Values estimated by a neural network (not calculations).

At the ML-r2SCAN and HSE06 level, the strontium lanthanum oxide SrLa2O4 in R3 shows an IIR of the strongest band of 1751 km/mol.
At the ML-r2SCAN+U and HSE06 level, the copper chromium tungsten oxide CuCrW2O8 in C2/c shows an IIR of the strongest band of 2738 km/mol.
At the ML-r2SCAN+rVV10 and r2SCAN level, Li2SiS3 in Cmc21 shows an IIR of the strongest band of 511 km/mol.
At the ML-r²SCAN level, MgCu3As6SN12 in I-43m shows an IIR of the strongest band of 8864 km/mol.
At the ML-r2SCAN+U+rVV10 and HSE06 level, MnCl2 in R-3m shows an IIR of the strongest band of 444 km/mol.
At the ML-r2SCAN+U+rVV10 and HSE06 level, TlNb2O2Cl7 in Pmmn shows an IIR of the strongest band of 1560 km/mol.
At the ML-r²SCAN level, Mg2TeS in P-4m2 shows an IIR of the strongest band of 583 km/mol.
According to ML-r²SCAN, the sodium yttrium actinium fluoride Na2YAcF8 in I-4m2 has an IIR of the strongest band of 946 km/mol.
At the ML-r2SCAN+U and HSE06 level, the thallium manganese vanadium fluoride Tl3Mn2VF9 in P-3m1 shows an IIR of the strongest band of 1183 km/mol.
At the ML-r²SCAN level, the lithium zirconium nitride LiZr2N3 in Cmc21 shows an IIR of the strongest band of 2561 km/mol.
According to ML-r²SCAN, FeZrF7 in P21 has an IIR of the strongest band of 754 km/mol.
At the ML-r2SCAN+U+rVV10 and HSE06 level, SbO(SO4)F in P21/c shows an IIR of the strongest band of 1156 km/mol.
According to ML-r²SCAN, LiAs2 in P21/c has an IIR of the strongest band of 108 km/mol.
At the ML-r2SCAN+U and HSE06 level, SrCo(VO4)2 in R-3 shows an IIR of the strongest band of 6267 km/mol.
At the ML-r²SCAN level, Ca2AlNbO6 in P21/c shows an IIR of the strongest band of 1402 km/mol.
At the ML-r2SCAN+U and HSE06 level, Na2MnTl4AgF12 in Pnma shows an IIR of the strongest band of 645 km/mol.